Learned estimates of DFT results (not calculations):

With ML-r2SCAN+rVV10, we obtain for rhombohedral BiScSe3 (space group R3m, #160) a mean sound speed of 2.1 km/s.